- ordered AgAlTe0.5S1.5 (C2, #5), vacant tellurium site, in the growth regime where the defect forms most readily: ML-r2SCAN with HSE06 band edges (remark: further charges may be stable) defect formation energy at mid-gap 2.30 eV